Machine-learning estimates, not calculations

surrogate r2SCAN+rVV10 gives a film of cubic TiN(100) on hexagonal NdGa2(10-12) a work of interfacial separation of 1.56 J/m^2.

surrogate r2SCAN+rVV10 gives a film of tetragonal TbPO4(110) on trigonal SnSe2(0001) a work of interfacial separation of 0.22 J/m^2.

surrogate r2SCAN+rVV10 predicts that a film of hexagonal V2AlC(0001) on cubic NdMg2(100) has a work of interfacial separation of 3 J/m^2.

surrogate r2SCAN+rVV10 predicts that P4/mmm CuAu(110) on C2/c ZnSiO3(100) (remark: this method failed a lab check: work of separation) has a work of interfacial separation of 1.21 J/m^2.

surrogate r2SCAN+rVV10 predicts that Pnma P2O5(100) on P3221 CaIr2P2(10-10) has a work of interfacial separation of 0.62 J/m^2.

surrogate r2SCAN+rVV10 predicts that a film of cubic Na3OCl(110) on cubic InAs(110) has a work of interfacial separation of 1.08 J/m^2.

surrogate r2SCAN+rVV10 gives a film of hexagonal Zr(10-11) on cubic TmAu(100) a work of interfacial separation of 3.17 J/m^2.

surrogate r2SCAN+rVV10 gives I4/mmm In(101) on I4/mcm Co2B(211) a work of interfacial separation of 2.41 J/m^2.

surrogate r2SCAN+rVV10 gives a film of rhombohedral CaSnO3(10-14) on rhombohedral Ba3V2O8(01-12) a work of interfacial separation of 1.04 J/m^2.

surrogate r2SCAN+rVV10 gives a film of cubic CsAu(100) on orthorhombic GeS(100) a work of interfacial separation of 0.44 J/m^2.

surrogate r2SCAN+rVV10 gives a film of trigonal Co2AlSi2(0001) on hexagonal Zr(10-11) a work of interfacial separation of 4.3 J/m^2.

surrogate r2SCAN+rVV10 predicts that a Sr(111) coating on CoSi2(111) (fluorite type) (remark: this method has passed no lab check, and failed one on pairs that react) has a work of separation (WoS) of 2.21 J/m^2.